Predictions of a model fitted to DFT (not calculations):

ML-r²SCAN run on a-Al0.77Hf0.23O0.468N0.764 (remark: a learned potential made the glass) finished: static dielectric constant = 13.1
ML-r²SCAN run on CaB4O7 (calcium tetraborate) (Cmcm) finished: mean lattice thermal conductivity with one isotope of each element at 300 K by the Boltzmann equation in r2SCAN = 14.5 W/(m K)
ML-r2SCAN+rVV10 run on bilayer TiTeS (remark: this method failed a lab check) finished: work of separation = 0.319 J/m²
ML-r2SCAN+rVV10 run on Ir(110)/h-BN monolayer contact finished: unrelaxed work of separation = 1.02 J/m²
ML-HSE run on Ba3In2O9Te (Immm) finished: electronic permittivity = 3.98
ML-r²SCAN run on amorphous 86.4GeO2·13.6Ta2O5 (remark: a learned potential made the glass) finished: formation energy = -2.33 eV/atom
ML-r2SCAN, from the Fermi surface run on Sc2Fe4Ru2CS (Cm) finished: mean plasma frequency = 2.04 eV
ML-r2SCAN+rVV10 run on amorphous C51Si31H18 at 2.209 g/cm³ (remark: a learned potential made the glass) finished: Young's modulus = 167 GPa